Estimated by a model fitted to DFT

Substitutional Be on the Al site with a single H interstitial as its nearest neighbour in rhombohedral LaAlO3 was studied in surrogate HSE06, where its complex binding energy, Be_Al(+1) + H_i(+1) → Be_Al–H_i(+2) equals 0.51 eV.

Substitutional Zr on the In site paired with Sr occupying one Ga site at nearest-neighbour distance in InGaZnO4 (P2/m) (an ordered alloy) was studied in ML-estimated HSE06, where its binding energy at E_F = the conduction band's bottom equals 0.42 eV.

Substitutional boron on the silicon sublattice paired with antimony in place of one silicon atom in alpha-quartz SiO2 (P3221) was studied in ML-predicted HSE06, where its fixed-charge binding energy (q = -2) equals -0.25 eV.

Within surrogate HSE06, Br on O's site next to interstitial Fe in rutile GeO2 is found to have a neutral-state association energy of 0.21 eV.

Within estimated HSE06, interstitial Li next to interstitial Mn in wurtzite GaN (P63mc) is found to have a binding energy associated with Li_i(+1) + Mn_i(+3) → Li_i–Mn_i(+4) of -1.13 eV.

Within ML-predicted HSE06, Zr occupying one Al site in the first coordination shell of the As_N substitutional defect in wurtzite AlN (P63mc) is found to have a binding energy of the +3 complex of -0.68 eV.

Within surrogate HSE06, Zn in place of one Ga atom next to interstitial Cr in zinc-blende GaAs is found to have a binding energy with the Fermi level at the conduction band's bottom of 0.18 eV.

The Na interstitial paired with Ge substituting for Al at nearest-neighbour distance in α-Al2O3 was studied in ML-HSE06, where its binding energy (positive if they attract) (Fermi level at the conduction band's bottom) equals 1.36 eV.

Within ML-predicted HSE06, the Al_Ga substitutional defect and one Cd atom in place of a host In atom on neighbouring sites in CuAu-I ordered InGaAs2 (P-4m2) (an ordered alloy) is found to have a binding energy associated with Al_Ga(0) + Cd_In(-1) → Al_Ga–Cd_In(-1) of -0.02 eV.

Na on Si's site next to a vacancy of N in beta-Si3N4 (P63/m) was studied in estimated HSE06, where its defect-pair binding energy for Na_Si(-3) + v_N(+1) → Na_Si–v_N(-2) equals 4.55 eV.

Interstitial lithium beside substitutional nickel on the hafnium sublattice in monoclinic HfO2 was studied in estimated HSE06, where its complex binding energy for total charge -2 equals 1.74 eV.

A Cr atom at an interstitial site next to interstitial Fe in silicon was studied in ML-HSE06, where its binding energy (positive if they attract) (Cr_i(+1) + Fe_i(+1) → Cr_i–Fe_i(+2)) equals 0.14 eV.

A complex of interstitial nickel and a zirconium interstitial in monoclinic ZrO2 (P21/c) was studied in ML-predicted HSE06, where its energy gain upon Ni_i(-1) + Zr_i(-1) → Ni_i–Zr_i(-2) equals 0.92 eV.

Substitutional Mg on the Si sublattice next to S at an O site in sinoite (Si2N2O) was studied in ML-estimated HSE06, where its binding energy of the neutral pair equals 2.62 eV.

Within ML-estimated HSE06, a Si atom occupying a Sr site beside As substituting for Sr in antiferrodistortive SrTiO3 is found to have an energy released by the reaction As_Sr(-3) + Si_Sr(0) → As_Sr–Si_Sr(-3) of 0.7 eV.

Within ML-HSE06, the H_i defect and substitutional Zn on the C site on neighbouring sites in 4H-SiC is found to have a charge-neutral pair binding energy of 3.1 eV.

Within ML-predicted HSE06, the Na_Zr-Li_i complex in Hf0.5Zr0.5O2 in hafnia's polar orthorhombic form, with Hf and Zr in alternate (001) planes is found to have a stabilization energy of the pair in Na_Zr(-1) + Li_i(+1) → Na_Zr–Li_i(0) of 0.7 eV.

Within ML-HSE06, the Y_Si-Cl_i pair in hafnon (HfSiO4) is found to have a binding energy (positive if they attract) (Fermi level at the conduction band's bottom) of 0.03 eV.

Within surrogate HSE06, a single I atom replacing O as a nearest neighbour of F occupying one O site in rutile SnO2 is found to have a binding energy in the neutral charge state of -0.07 eV.

One Al atom in place of a host Zn atom as a nearest neighbour of the Zn vacancy in zinc-blende ZnSe was studied in ML-predicted HSE06, where its binding energy (attraction positive) for Al_Zn(+1) + v_Zn(-2) → Al_Zn–v_Zn(-1) equals 0.86 eV.

A complex of beryllium replacing a calcium atom and a Hf_Ca substitution in fluorite CaF2 was studied in ML-predicted HSE06, where its binding energy of the -2 complex equals 0.9 eV.

Within ML-estimated HSE06, the Ti_Ga-H_i pair in monoclinic Ga2O3 is found to have a binding energy (positive if they attract) (Ti_Ga(0) + H_i(+1) → Ti_Ga–H_i(+1)) of 0.02 eV.

Within ML-predicted HSE06, the nearest-neighbour configuration of substitutional In on the B site and Sr substituting for B in BN (F-43m) is found to have a binding energy of the complex formed via In_B(0) + Sr_B(+1) → In_B–Sr_B(+1) of 0.81 eV.

The nearest-neighbour configuration of the H_i defect and an interstitial K atom in MgO (Fm-3m) was studied in ML-HSE06, where its binding energy at E_F = mid-gap equals -0.19 eV.

Substitutional Hf on the Mo site directly beside an extra Na atom between lattice sites in bulk 2H-MoS2 was studied in ML-HSE06, where its reaction energy gain for Hf_Mo(-2) + Na_i(+1) → Hf_Mo–Na_i(-1) equals 0.86 eV.

The Al_La-Li_i complex in hexagonal La2O3 was studied in ML-HSE06, where its energy gain upon Al_La(-1) + Li_i(+1) → Al_La–Li_i(0) equals 0.6 eV.

Within ML-HSE06, an O atom occupying a S site beside Mo replacing a Zn atom in zinc-blende ZnS (F-43m) is found to have a fixed-charge binding energy for Mo_Zn(+2) + O_S(0) → Mo_Zn–O_S(+2) of 0.31 eV.

Within surrogate HSE06, the Cu_i defect next to one Zr atom in place of a host W atom in 2H-WSe2 (P63/mmc) is found to have a binding energy (positive if they attract) (Zr_W(-1) + Cu_i(+1) → Zr_W–Cu_i(0)) of 0.63 eV.

An extra Ni atom between lattice sites and an empty Ce lattice site side by side in ceria (CeO2) (Fm-3m) was studied in ML-predicted HSE06, where its energy lowering upon pairing, v_Ce(-4) + Ni_i(+2) → v_Ce–Ni_i(-2) equals 3.21 eV.

Within estimated HSE06, a Cl interstitial next to a N_i interstitial in zinc-blende GaP (F-43m) is found to have a Fermi-level-dependent binding energy at the conduction band's bottom of 0.24 eV.

Mo on In's site next to Si on In's site in bixbyite In2O3 was studied in ML-predicted HSE06, where its energy lowering upon pairing, Mo_In(+1) + Si_In(+1) → Mo_In–Si_In(+2) equals -0.07 eV.

Within ML-predicted HSE06, Ta at a Zn site beside a F_Te substitution in zinc-blende ZnTe is found to have an energy gain upon F_Te(-1) + Ta_Zn(0) → F_Te–Ta_Zn(-1) of 0.77 eV.